These calculated values have been blurred a little, so none is exact

Formula & Symmetry & Case & Method & Remark & Result \\
\hline
wurtzite AlN & - & Ga on Al's site next to Si on Al's site & approximate HSE06 & - & E_B (neutral) 0.08 eV \\
α-quartz SiO2 & P3221 & nearest-neighbor pair of a missing Si atom and a C atom occupying a Si site & approximate HSE06 & the host may rearrange around C_Si–v_Si(-1); C_Si–v_Si can rearrange into a lower defect & binding energy (positive if they attract) (C_Si(0) + v_Si(-1) → C_Si–v_Si(-1)) 0.93 eV \\
monoclinic HfO2 & - & nearest-neighbor pair of an extra, interstitial fluorine atom and lutetium at a hafnium site & approximate HSE06 & Lu_Hf–F_i can rearrange into a lower defect; F_i can rearrange into a lower defect & binding energy (positive if they attract) (Fermi level at mid-gap) -0.09 eV \\
bulk 2H-WSe2 & - & Cl_Se substitution next to Ta in place of one W atom & approximate HSE06 & - & fixed-charge binding energy for Cl_Se(+1) + Ta_W(-1) → Cl_Se–Ta_W(0) 0.78 eV \\
wurtzite GaN & - & Be at an interstitial site adjacent to P at a site normally held by N & approximate HSE06 & the host may rearrange around P_N–Be_i(0) & binding energy (attraction positive) for P_N(0) + Be_i(+2) + 2 e⁻ → P_N–Be_i(0) 0.45 eV \\
hexagonal La2O3 & - & complex of Ge at a site normally held by La and Al substituting for La at nearest-neighbour separation & approximate HSE06 & - & energy released by the reaction Al_La(0) + Ge_La(+1) → Al_La–Ge_La(+1) -0.01 eV \\
zinc-blende AlAs & F-43m & Si on Al's site next to interstitial H & approximate HSE06 & - & binding energy at E_F = mid-gap 0.8 eV \\
HfZrO4 & Pc & La substituting for Zr paired with Mg on the Hf site, an ordered alloy & approximate HSE06 & the host may rearrange around La_Zr–Mg_Hf(-1); the host may rearrange around Mg_Hf(0) & reaction energy gain for La_Zr(-1) + Mg_Hf(0) → La_Zr–Mg_Hf(-1) 1.28 eV \\